Compound	Space group	Method	Rms Fermi velocity [×10⁵ m/s]
Mn2Al2GaB	P-1	ML-DFT (r2SCAN)	2.99